* Sr<sub>21</sub>Ac<sub>6</sub>O<sub>26</sub> (space group R3m): ML-r2SCAN bulk modulus 87 GPa
* HfSn<sub>11</sub>O<sub>24</sub> (space group Pmmm): ML-r2SCAN bulk modulus 211 GPa
* La<sub>4</sub>Cu<sub>2</sub>N (space group I-4): ML-r²SCAN+rVV10 bulk modulus 56 GPa
* Zn3Pb9O16 (space group C2): ML-r²SCAN+U bulk modulus 83 GPa